CsBaCO3F (P-62m) is described by an ML-estimated lattice constant of 5.970 Å.

Ce6 H2 O13 is described by an ML-estimated band gap of 3.11 eV.

LiCrO2(WO3) is described by an ML-estimated bulk modulus of 106 GPa.

Lu0.94Al0.06BO3 (space group R-3c) is described by an ML-estimated CTE of 2.5 10⁻⁶/K.

MgWN2O9 is described by an ML-estimated Vickers hardness H_V of 3.16 GPa.

AlZnAgTe3 is described by an ML-estimated band gap of 1.62 eV.

P3 Yb8 (R-3c) is described by an ML-estimated lattice constant of 7.93 Å.

HgCl1.2Br0.8 is described by an ML-estimated band gap of 3.60 eV.